| Crystal | Method | Remark | Result |
|---|---|---|---|
| melt-quenched amorphous silicon magnesium lanthanum oxynitride (Si0.44Mg0.33La0.23O1.093N0.308) | ML-r2SCAN | a learned potential made the glass | predicted bandgap energy with band tails included 3.26 eV |
| a-Si$_{0.36}$La$_{0.31}$Sc$_{0.2}$Ta$_{0.13}$O$_{x}$ | ML-HSE06 | a learned potential made the glass | predicted bandgap energy with band tails included 5.47 eV |
| amorphous Al17Sb8S47Se28 | ML-r²SCAN+D3 | a learned potential made the glass | predicted band gap Eg excluding band-tail states 1.45 eV |
| melt-quenched amorphous S0.33Te0.28As0.24Si0.15 | ML-r²SCAN+D3 | a learned potential made the glass | predicted band gap Eg excluding band-tail states 1.57 eV |
| melt-quenched amorphous silicon yttrium oxynitride (Si0.89Y0.11O1.367N0.385) | ML-HSE06 | a learned potential made the glass | predicted bandgap energy with band tails included 4.75 eV |
| melt-quenched amorphous silicon tantalum magnesium titanium oxynitride (Si0.41Ta0.34Mg0.18Ti0.07O1.211N0.519) | ML-r2SCAN | a learned potential made the glass | predicted bandgap energy with band tails included 2.44 eV |
| amorphous Ge45Ga7S34Se14 | ML-HSE06 | a learned potential made the glass | predicted band gap Eg excluding band-tail states 1.94 eV |
| melt-quenched amorphous Y0.47Si0.42Al0.11O1.71 | ML-r2SCAN | a learned potential made the glass | predicted bandgap energy with band tails included 4.60 eV |
| melt-quenched amorphous Sn0.5S0.22Si0.2Sb0.04Se0.04 | ML-HSE06 | a learned potential made the glass | predicted band gap Eg excluding band-tail states 1.51 eV |
| melt-quenched amorphous As0.49S0.31Sb0.12Se0.08 | ML-r²SCAN+D3 | a learned potential made the glass | predicted band gap Eg excluding band-tail states 1.58 eV |
| melt-quenched amorphous Mg0.57La0.35Ta0.08O1.3 | ML-HSE06 | a learned potential made the glass | predicted bandgap energy with band tails included 4.78 eV |
| melt-quenched amorphous Se0.58As0.35Ge0.07 | ML-r²SCAN+D3 | a learned potential made the glass | predicted band gap Eg excluding band-tail states 1.74 eV |
| amorphous Si82La10Ca8 oxide | ML-r2SCAN | a learned potential made the glass | predicted bandgap energy with band tails included 4.48 eV |
| melt-quenched amorphous Se0.41Sb0.25Si0.23Te0.11 | ML-HSE06 | a learned potential made the glass | predicted band gap Eg excluding band-tail states 1.90 eV |
| melt-quenched amorphous Se0.46Si0.34Ga0.11Te0.09 | ML-r²SCAN+D3 | a learned potential made the glass | predicted band gap Eg excluding band-tail states 1.89 eV |
| amorphous Ge74Ta26 oxynitride with 32% N | ML-r2SCAN | a learned potential made the glass | predicted bandgap energy with band tails included 2.52 eV |
| melt-quenched amorphous Se0.52As0.38Ga0.1 | ML-r²SCAN+D3 | a learned potential made the glass | predicted band gap Eg excluding band-tail states 1.59 eV |
| melt-quenched amorphous Mg0.51Si0.17Sc0.16Sr0.16O1.25 | ML-HSE06 | a learned potential made the glass | predicted bandgap energy with band tails included 4.95 eV |
| melt-quenched amorphous Sc0.36Si0.27Al0.25Ti0.12O1.7 | ML-HSE06 | a learned potential made the glass | predicted bandgap energy with band tails included 4.72 eV |
| melt-quenched amorphous S0.79Si0.17Se0.04 | ML-r²SCAN+D3 | a learned potential made the glass | predicted band gap Eg excluding band-tail states 2.57 eV |
| melt-quenched amorphous S0.38Se0.31Ge0.17Si0.14 | ML-HSE06 | a learned potential made the glass | predicted band gap Eg excluding band-tail states 2.81 eV |
| amorphous Al52Ge42Ti6 oxide | ML-HSE06 | a learned potential made the glass | predicted bandgap energy with band tails included 4.74 eV |
| melt-quenched amorphous Si0.77La0.15Al0.08Ox | ML-HSE06 | a learned potential made the glass | predicted bandgap energy with band tails included 5.81 eV |
| amorphous Al65Si35 oxynitride with 35% N | ML-HSE06 | a learned potential made the glass | predicted bandgap energy with band tails included 4.22 eV |